Estimates for ideal, clean interfaces

formula & theory & remark & interfacial work of separation [J/m2] \\
\hline
Fm3̄m Cu (111)/P3̄m1 MgBr₂ (0001) junction & ML-predicted r2SCAN+rVV10 & this method failed a lab check: work of separation & 0.3 \\
interface between Tl (0001) and Mo₂N (100) (anti-anatase structure) & ML-predicted r2SCAN+rVV10 & this method has passed no lab check, and failed one on pairs that react & 1.6 \\
P6₃/mmc Hf (101̄0)/I4₁/amd LuPO₄ (110) junction & ML-predicted r2SCAN+rVV10 & this method failed a lab check: work of separation & 1.4 \\
I41md NbAs(101) on P213 CoSi(111) & ML-predicted r2SCAN+rVV10 & - & 3.3 \\